## ScRuIn2 in Cmcm, (111) surface
ML-DFT-r2SCAN results
r²SCAN adsorption energy of S: -2.28 eV

## tetragonal URuGe5(001) slab in P4/mmm
ML-RPBE results
RPBE-calculated adsorption energy E_ads for HCOO: -0.82 eV

## Rh2ZrB in I4/mmm, (112) surface
an ML model of the study of adsorption in HSE06+D4 (starting from r²SCAN's structures) results
energy of adsorption of CO from the D4-corrected HSE06 hybrid functional: -1.92 eV

## Sc5TiN6 in C2/m, (11-2) surface
ML-DFT-r2SCAN results
r²SCAN adsorption energy of O: -0.08 eV

## rhombohedral IrPd3Al4(3-1-21) slab in R3
ML-RPBE results
RPBE-calculated adsorption energy E_ads for CO: -1.49 eV

## monoclinic CdBa3Sb2P6(001) slab in P21
ML-RPBE results
RPBE-calculated adsorption energy E_ads for CO: -0.20 eV

## Ca6Fe7 in R-3m, (0001) surface
ML-DFT-r2SCAN results
r²SCAN adsorption energy of O: -2.41 eV

## cubic ScNiAs(110) slab in F-43m
an ML model of the study of adsorption in HSE06 (starting from r²SCAN's structures) results
energy of hydrogen adsorption with the Heyd–Scuseria–Ernzerhof (HSE06) functional: -1.14 eV

## trigonal ScHf2O3(10-10) slab in P-3m1
ML-DFT-r2SCAN results
r²SCAN adsorption energy of S: -3.35 eV

## cubic Ti8ON7(111) slab in Fm-3m
ML-RPBE results
Ead of N using RPBE: -1.43 eV

## orthorhombic CaBe8(001) slab in Fmmm
an ML model of the study of adsorption in HSE06 (starting from r²SCAN's structures) results
ΔE_ads(H2O) at the HSE06 level: -1.03 eV

## L21 Ru2NbAl(110) slab
ML-DFT-r2SCAN results
r²SCAN adsorption energy of H: -0.83 eV

## cubic CuTi6NbN8(331) slab in Fm-3m
ML-RPBE results
Ead of H using RPBE: -0.33 eV

## triclinic Mo9Ge(011) slab in P-1
an ML model of the study of adsorption in HSE06+D4 (starting from r²SCAN's structures) results
energy of adsorption of CO from the D4-corrected HSE06 hybrid functional: -2.44 eV

## orthorhombic Li12MnO7(101) slab in Pnma
ML-RPBE results
Ead of N using RPBE: 1.22 eV

## orthorhombic La3Fe2Si4(111) slab in Amm2
ML-RPBE results
RPBE-calculated adsorption energy E_ads for CO: -1.59 eV

## Pb2SnO6 in Pnnm, (101) surface
an ML model of the study of adsorption in HSE06 (starting from r²SCAN's structures) results
ΔE_ads(H2O) at the HSE06 level: -1.02 eV

## LiBa2Pd in R3m, (11-20) surface
ML-RPBE results
Ead of N using RPBE: -0.50 eV

## orthorhombic Fe4Zn(010) slab in Fmmm
ML-DFT-r2SCAN results
r²SCAN adsorption energy of H: -0.75 eV

## tetragonal As2RuRh6Au(001) slab in P-4m2
ML-RPBE results
Ead of C using RPBE: 2.73 eV

## Co3Pd in Pm-3m, (111) surface
ML-RPBE results
Ead of H using RPBE: -0.38 eV

## Ga6MoO12 in R-3, (10-11) surface
ML-DFT-r2SCAN results
E_ads of CO (r2SCAN): -0.57 eV

## orthorhombic ZnAcS(010) slab in Pca21
an ML model of the study of adsorption in HSE06+D4 (starting from r²SCAN+rVV10's structures) results
energy of adsorption of CO from the D4-corrected HSE06 hybrid functional: -0.95 eV

## tetragonal La2CoCuC(001) slab in P4/mmm
ML-DFT-r2SCAN results
r²SCAN adsorption energy of F: -2.77 eV

## tetragonal NdMgN3(112) slab in I4mm
ML-DFT-r2SCAN results
E_ads of CO (r2SCAN): -1.17 eV

## monoclinic Ba6Mg3Ga2Ru2(010) slab in Cm
an ML model of the study of adsorption in HSE06 (starting from r²SCAN's structures) results
ΔE_ads(CO) at the HSE06 level: -2.00 eV

## Sn2MgWO6 in Fm-3m, (210) surface
an ML model of the study of adsorption in HSE06 (starting from r²SCAN's structures) results
energy of hydrogen adsorption with the Heyd–Scuseria–Ernzerhof (HSE06) functional: 0.02 eV

## monoclinic Y2VMoSi2C(010) slab in Cm
ML-RPBE results
Ead of O using RPBE: -2.36 eV

## tetragonal Ta2Ti6NbGe6(110) slab in P4/mbm
ML-BEEF-vdW, on RPBE's structures results
E_ads(Cl) from BEEF-vdW: -2.47 eV

## trigonal Y2Pd3In(11-20) slab in P-3m1
ML-DFT-r2SCAN results
r²SCAN adsorption energy of H: -0.55 eV

## orthorhombic HfRh6Ga6(101) slab in Immm
ML-DFT-r2SCAN results
r²SCAN adsorption energy of S: -2.01 eV

## Ba2SnAl in Cmcm, (111) surface
ML-RPBE results
RPBE-calculated adsorption energy E_ads for OOH: 1.62 eV